According to ML-RPBE, a (0001)-oriented NbZn12 surface (space group R-3) has a ΔE_N (RPBE) of -0.3 eV. According to ML-DFT-r2SCAN, SrMg7Ni8Ge8 (space group P4/nmm) has an electron-phonon resistivity at 300 K of 22 μΩ-cm. According to ML-r²SCAN with HSE06 band edges, a Pd2B contact on AlGaAs2(001) (remark: this method failed a lab check) has a φBn of 1.0 eV. At the ML-DFT-r2SCAN level, the (10-13) surface of GdIn3Cu3Si2Bi9Pt14 (space group P-6m2) shows a work function φ of 4.3 eV. According to ML-r²SCAN+rVV10, W(110) on a ZnGa2O4(001) (spinel type) substrate (remark: this method failed a lab check) has a reversible work per unit area to separate the interface into two free surfaces of 1.7 J m⁻². According to ML-DFT-HSE06, the (10-1) surface of Hf3Pd2CuInSn2 (space group P21) (from the bulk band edges) has a valence band maximum below the vacuum level of 4.5 eV. According to ML-DFT-r2SCAN, crystalline PdC on amorphous ZrO2 (remark: a learned potential made the glass) has a work of separation W_sep without relaxation of 1.8 J m⁻². According to ML-DFT-r2SCAN, a (010)-oriented Ce(IO3)2F2 surface (space group Pna2_1) has a valence band maximum below the vacuum level of 8.0 eV. At the ML-DFT-HSE06 level, YTiF7 (space group Pmmn) shows an estimated E_gap of 6.4 eV. According to ML-DFT-r2SCAN, a (10-13)-oriented La2Fe3Si4Zn3 surface (space group P6/mmm) has a surface energy σ of 1.3 J m⁻². At the ML-r²SCAN+U level, a (100)-oriented HfV2O5 surface (space group C2/c) shows a surface energy σ of 1.3 J m⁻². According to ML-DFT-r2SCAN, a (111)-oriented Co5Ni2 surface (space group C2/m) has a work function φ of 4.7 eV.